PdHfF6 (R-3) by ML-r2SCAN and HSE06 -> birefringence 0.033
Mo3(OH)I5 (C2/c) by ML-HSE06 -> birefringence 0.237
Fe6MnNi2O12 (Cmcm) by ML-r2SCAN+U and HSE06 -> birefringence 0.064
AgMnPO4 (Pmn21) by ML-HSE06 -> birefringence 0.026
Ba2F9FeMg (I4/mmm) by ML-HSE06 -> birefringence 0.010
Rb3H6MoO6Br3 (R-3c) by ML-HSE06 -> birefringence 0.025
ordered BeTe0.8S0.2 (P3m1) by ML-HSE06 -> birefringence 0.038
ScMoN3 (P21/m) by ML-HSE06 -> birefringence 0.314
GeP4SiSn2 (I-4) by ML-r2SCAN -> birefringence 0.073
Sc3O3S (R-3) by ML-HSE06 -> birefringence 0.055
TiVO4 (P63cm) by ML-HSE06, on the structure from r2SCAN+U, of the electrons alone, at long wavelengths -> birefringence 0.109
CdPdP2O7 (Imma) by ML-HSE06 -> birefringence 0.089
Gd7O12Y (I2_12_12_1) by ML-r2SCAN and HSE06 -> birefringence 0.000
F2Ra3S5Tm2 (I4/mmm) by ML-HSE06 -> birefringence 0.103
Sr2SmSbO6 (P21/c) by ML-r2SCAN -> birefringence 0.012
AtCuO8P2 (P2_1/m) by ML-HSE06 -> birefringence 0.799